ML estimates (not simulated directly)

* crystalline PtRu/ZrO2: ML-r2SCAN meta-GGA (remark: a learned potential made the glass) unrelaxed work of separation 1.59 J/m²
* YAl/HfO2: ML-r2SCAN meta-GGA (remark: a learned potential made the glass) unrelaxed work of separation 3.12 J/m²
* largely disordered Zr3Ni/Al2O3: ML-r2SCAN meta-GGA (remark: a learned potential made the glass) unrelaxed work of separation 3.95 J/m²
* largely disordered Mg3Y/Al2O3: ML-r2SCAN meta-GGA (remark: a learned potential made the glass) unrelaxed work of separation 2.73 J/m²
* crystalline AlW/SiO2: ML-r2SCAN meta-GGA (remark: a learned potential made the glass) unrelaxed work of separation 1.38 J/m²
* Zr3Os on amorphous Al2O3: ML-r2SCAN meta-GGA (remark: a learned potential made the glass) unrelaxed work of separation 3.34 J/m²
* GaSi/ZrO2: ML-r2SCAN meta-GGA (remark: a learned potential made the glass) unrelaxed work of separation 1.51 J/m²
* crystalline Hf3ZrN4/ZrO2: ML-r2SCAN meta-GGA (remark: a learned potential made the glass) unrelaxed work of separation 2.94 J/m²
* GaRu on amorphous Al2O3: ML-r2SCAN meta-GGA (remark: a learned potential made the glass) unrelaxed work of separation 0.84 J/m²
* Tc3Ir on amorphous HfSiO4 with 4.5 O/nm² between them: ML-r2SCAN meta-GGA (remark: a learned potential made the glass) unrelaxed work of separation 1.42 J/m²
* NiW/HfO2: ML-r2SCAN meta-GGA (remark: a learned potential made the glass) unrelaxed work of separation 2.43 J/m²
* Re3Os/SiO2: ML-r2SCAN meta-GGA (remark: a learned potential made the glass) unrelaxed work of separation 1.18 J/m²
* crystalline WN/HfSiO4: ML-r2SCAN meta-GGA (remark: a learned potential made the glass) unrelaxed work of separation 1.38 J/m²
* ReZr/HfO2, with 2 interfacial O atoms per nm²: ML-r2SCAN meta-GGA (remark: a learned potential made the glass) unrelaxed work of separation 3.73 J/m²
* crystalline TlTi/ZrO2: ML-r2SCAN meta-GGA (remark: a learned potential made the glass) unrelaxed work of separation 2.41 J/m²
* Ni3W/ZrO2: ML-r2SCAN meta-GGA (remark: a learned potential made the glass) unrelaxed work of separation 2.05 J/m²
* crystalline W3Pt on amorphous Al2O3: ML-r2SCAN meta-GGA (remark: a learned potential made the glass) unrelaxed work of separation 2.54 J/m²
* Os3Si/HfO2: ML-r2SCAN meta-GGA (remark: a learned potential made the glass) unrelaxed work of separation 1.94 J/m²
* crystalline Os3Nb on amorphous ZrO2 with 4.5 O/nm² between them: ML-r2SCAN meta-GGA (remark: a learned potential made the glass) unrelaxed work of separation 3.02 J/m²
* Tl3Pd on amorphous HfO2: ML-r2SCAN meta-GGA (remark: a learned potential made the glass) unrelaxed work of separation 0.30 J/m²
* CoTc/HfO2, with 7 interfacial O atoms per nm²: ML-r2SCAN meta-GGA (remark: a learned potential made the glass) unrelaxed work of separation 2.57 J/m²
* Cd3Hf on amorphous HfSiO4: ML-r2SCAN meta-GGA (remark: a learned potential made the glass) unrelaxed work of separation 0.67 J/m²
* FeIr/ZrO2: ML-r2SCAN meta-GGA (remark: a learned potential made the glass) unrelaxed work of separation 2.20 J/m²
* Sb3Zr/Al2O3: ML-r2SCAN meta-GGA (remark: a learned potential made the glass) unrelaxed work of separation 0.49 J/m²